Values estimated by a neural network for known or invented materials.

ML-r2SCAN run on CaPdPtAu3 [R3m] finished: longitudinal sound speed = 3.76 km/s
ML-r2SCAN run on Ho3Hf4RuC7 [Immm] finished: longitudinal sound speed = 5.79 km/s